Estimated by a model fitted to DFT

tetragonal Nb5Te4(110) on top of TiSi2(010) (Cmcm) was studied in ML-estimated r2SCAN+rVV10, where its work of interfacial separation equals 1.8 J/m^2. P-6m2 ZrTe(10-10) on P63mc GaN(11-20) was studied in ML-estimated r2SCAN+rVV10 (remark: this method failed a lab check: work of separation), where its work of interfacial separation equals 0.8 J/m^2.